C12H8CuI2N2O4 (space group P21/c) was studied in ML-DFT-HSE06, where its predicted band-gap energy equals 3.13 eV.
CdAl3Sb5 (space group P-4) (at 300 K) was studied in ML-r2SCAN+rVV10, where its lattice thermal conductivity κ_pure of isotopically pure material equals 6.3 W/m-K.
NbTi/amorphous ZrO2 was studied in ML-DFT-r2SCAN (remark: a learned potential made the glass; this method failed a lab check), where its gate electrode EWF equals 3.83 eV.
Within ML-r2SCAN+rVV10, amorphous Si74Y15Ca11 oxynitride with 27% N (remark: a learned potential made the glass) is found to have a mass per unit volume of 3.09 g/cm3.
Within ML-DFT-r2SCAN, Zn3SiH4 (space group P-1) is found to have a formation energy from the elements of 0.09 eV atom⁻¹.
Within ML-r2SCAN+rVV10 with HSE06 band edges, 1L SnO in contact with VSe2 (remark: this method failed a lab check) is found to have a Schottky barrier Φn of 2.77 eV.
Rb2CdV2O6Cl2 (space group Cm) was studied in ML-DFT-r2SCAN, where its effective hole mass equals 4.2 m_e.
Within ML-r2SCAN+rVV10, a-O10Sb90 (2.453 g/cc) (remark: a learned potential made the glass) is found to have a Young's modulus of 47.1 GPa.
β-Ga2O3/β-AlIn0.25Ga0.75O3 on β-Bi2O3(010) was studied in an ML model of a dielectric-dependent hybrid + spin-orbit coupling (remark: this method failed a lab check), where its ΔEc (β-AlIn0.25Ga0.75O3 relative to β-Ga2O3) equals 0.63 eV.
Within ML-r2SCAN+rVV10, GeSeS (space group Cmmm) (temperature: 300 K) is found to have a lattice thermal conductivity κ_pure of isotopically pure material of 6.1 W/m-K.
Within ML-DFT-r2SCAN, Sb in dilute solid solution in Ti (titanium) (space group P6/mmm) is found to have a solution energy E_sol (elemental solute reference) of -1.33 eV.
β-Al1.25Ga0.75O3/β-Al0.75In0.5Ga0.75O3 on β-AlIn0.25Ga0.75O3(010) was studied in an ML model of a dielectric-dependent hybrid + spin-orbit coupling (remark: this method failed a lab check), where its ΔEc (β-Al0.75In0.5Ga0.75O3 relative to β-Al1.25Ga0.75O3) equals -1.40 eV.
Within ML-DFT-r2SCAN, crystalline Mo3Ru/amorphous Al2O3, with 4.5 O/nm² at the interface (remark: a learned potential made the glass; this method failed a lab check) is found to have a gate electrode EWF of 4.69 eV.
Nb6NiRh (space group Pm-3) was studied in ML-DFT-r2SCAN, where its unscreened plasma frequency equals 3.16 eV.
the Pd–ZnTe(110) interface was studied in ML-DFT-r2SCAN, where its interface energy per unit area equals -0.11 J/m2.
Within ML-DFT-HSE06, FeTi2O4 (space group I41/amd) is found to have a predicted band-gap energy of 0.68 eV.
the Rb2Se(111)/BaNiO3(10-10) heterointerface was studied in ML-r2SCAN+rVV10 with HSE06 band edges, where its ΔEv (Rb2Se relative to BaNiO3) equals 1.67 eV.
A (110) slab of Na3LuN2 (space group Ia-3) was studied in ML-DFT-r2SCAN, where its ionization potential equals 2.21 eV.
Mg18Hg17SnS36 (space group Cc) was studied in ML-DFT-r2SCAN, where its εs equals 13.0.
1L WSSe (S side down) in contact with Pd(111) was studied in ML-r2SCAN+rVV10 with HSE06 band edges (remark: this method failed a lab check), where its Schottky barrier Φn equals 0.90 eV.
Within ML-r2SCAN+rVV10, Sr(111)/δ-MoN-type MoN(10−11) (remark: this method failed a lab check) is found to have an interfacial work of separation of 2.14 J/m2.
monolayer GaS on TiSe2 was studied in ML-r2SCAN+rVV10, where its unrelaxed work of adhesion equals 0.25 J/m2.
Within ML-HSE06 + spin-orbit coupling, the Ga0.375Al0.625As/AlP0.375As0.625 heterojunction, (001) orientation, at the in-plane lattice constant of Al0.5Ga0.5P (remark: this method failed a lab check) is found to have a ΔEc (AlAs0.625P0.375 relative to Al0.625Ga0.375As) of -0.25 eV.
crystalline Cr3Ni/amorphous SiO2 was studied in ML-DFT-r2SCAN (remark: a learned potential made the glass; this method failed a lab check), where its gate electrode EWF equals 4.26 eV.